Within an ML model of a learned potential, amorphous Al49Si43Ta8 oxide is found to have a volumetric mass density of 3.0 g/cm3.
Si16Te43S41 glass was studied in an ML model of a learned potential, where its volumetric mass density equals 3.7 g/cm3.
Si0.51Al0.27Sc0.18La0.04O1.481N0.183 glass was studied in an ML model of a learned potential, where its volumetric mass density equals 2.9 g/cm3.
Within an ML model of a learned potential, As24Te37Se39 glass is found to have a volumetric mass density of 4.9 g/cm3.
amorphous Al49Si45La6 oxynitride with 12% N was studied in an ML model of a learned potential, where its volumetric mass density equals 2.9 g/cm3.
Ga9Ge18Te73 glass was studied in an ML model of a learned potential, where its volumetric mass density equals 5.3 g/cm3.
63.3SiO2·26.6Ga2O3·10.1TiO2 glass was studied in an ML model of a learned potential, where its volumetric mass density equals 2.9 g/cm3.
Ga26Ge26Se48 glass was studied in an ML model of a learned potential, where its volumetric mass density equals 4.7 g/cm3.